Values estimated by a neural network for possibly hypothetical materials (not simulated directly)

Q: What does an ML model of a dielectric-dependent hybrid + SOC give for the silver niobate/lanthanum scandate heterojunction on a (001) KNbO3 substrate (remark: this method failed a lab check)?
A: The valence band offset ΔE_v (positive if lower in LaScO3) is 0.8 eV.

Q: What does an ML model of a dielectric-dependent hybrid + SOC give for the KTa0.5Sb0.5O3/bismuth indate heterojunction on a (001) KTa0.5Nb0.5O3 substrate (remark: this method failed a lab check)?
A: The valence band offset ΔE_v (positive if lower in BiInO3) is -1.2 eV.

Task: estimate the ML model of a dielectric-dependent hybrid + SOC result for the K0.5Ag0.5NbO3/sodium antimonate heterojunction on a (001) CaHf0.75Ti0.25O3 substrate (remark: this method failed a lab check).
Answer: valence band offset ΔE_v (positive if lower in NaSbO3) 1.1 eV

Q: What does an ML model of a dielectric-dependent hybrid + SOC give for LaGa0.75In0.25O3/La0.5Y0.5Al0.25Lu0.75O3 on BaTi0.5Ge0.5O3(001) (remark: this method failed a lab check)?
A: The valence band offset ΔE_v (positive if lower in La0.5Y0.5Al0.25Lu0.75O3) is -0.5 eV.

Q: What does an ML model of a dielectric-dependent hybrid + SOC give for the Ca0.5Pb0.5SnO3/lead metastannate heterojunction on a (001) YInO3 substrate (remark: this method failed a lab check)?
A: The valence band offset ΔE_v (positive if lower in PbSnO3) is 0.1 eV.

Task: estimate the ML model of a dielectric-dependent hybrid + SOC result for the Sr0.5Pb0.5Zr0.5Hf0.5O3/potassium niobate heterojunction on a (001) SrZrO3 substrate (remark: this method failed a lab check).
Answer: valence band offset ΔE_v (positive if lower in KNbO3) 0.5 eV

Task: estimate the ML model of a dielectric-dependent hybrid + SOC result for the Sr0.5Ca0.5SnO3/barium titanate heterojunction on a (001) SrHfO3 substrate (remark: this method failed a lab check).
Answer: valence band offset ΔE_v (positive if lower in BaTiO3) -1.0 eV

Task: estimate the ML model of a dielectric-dependent hybrid + SOC result for CaSnO3/PbTi0.25Ge0.75O3 on NdAlO3(001) (remark: this method failed a lab check).
Answer: valence band offset ΔE_v (positive if lower in PbTi0.25Ge0.75O3) -1.7 eV

Q: What does an ML model of a dielectric-dependent hybrid + SOC give for KNbO3/BaHf0.75Sn0.25O3 on Sr0.5Pb0.5HfO3(001) (remark: this method failed a lab check)?
A: The valence band offset ΔE_v (positive if lower in BaHf0.75Sn0.25O3) is 0.7 eV.

Q: What does an ML model of a dielectric-dependent hybrid + SOC give for SrZr0.25Ge0.75O3/SrHf0.5Ti0.5O3 on YGaO3(001) (remark: this method failed a lab check)?
A: The valence band offset ΔE_v (positive if lower in SrHf0.5Ti0.5O3) is 0.1 eV.

Q: What does an ML model of a dielectric-dependent hybrid + SOC give for the KTa0.25Nb0.75O3/Ba0.5Sr0.5ZrO3 heterojunction on a (001) LaAlO3 substrate (remark: this method failed a lab check)?
A: The valence band offset ΔE_v (positive if lower in Ba0.5Sr0.5ZrO3) is 0.1 eV.

Q: What does an ML model of a dielectric-dependent hybrid + SOC give for the silver antimonate/LaAl0.5Y0.5O3 heterojunction on a (001) AgSbO3 substrate (remark: this method failed a lab check)?
A: The valence band offset ΔE_v (positive if lower in LaAl0.5Y0.5O3) is 0.7 eV.

Task: estimate the ML model of a dielectric-dependent hybrid + SOC result for the potassium niobate/LaGa0.75In0.25O3 heterojunction on a (001) GdScO3 substrate (remark: this method failed a lab check).
Answer: valence band offset ΔE_v (positive if lower in LaGa0.75In0.25O3) 0.1 eV

Task: estimate the ML model of a dielectric-dependent hybrid + SOC result for CaZr0.75Ti0.25O3/NaNbO3 on LaAl0.75In0.25O3(001) (remark: this method failed a lab check).
Answer: valence band offset ΔE_v (positive if lower in NaNbO3) -0.1 eV

Task: estimate the ML model of a dielectric-dependent hybrid + SOC result for the lead titanate/PbSn0.25Ti0.75O3 heterojunction on a (001) K0.5Ag0.5Ta0.75Sb0.25O3 substrate (remark: this method failed a lab check).
Answer: valence band offset ΔE_v (positive if lower in PbSn0.25Ti0.75O3) 0.1 eV

Q: What does an ML model of a dielectric-dependent hybrid + SOC give for the K0.5Na0.5NbO3/sodium tantalate heterojunction on a (001) SrTiO3 substrate (remark: this method failed a lab check)?
A: The valence band offset ΔE_v (positive if lower in NaTaO3) is 0.3 eV.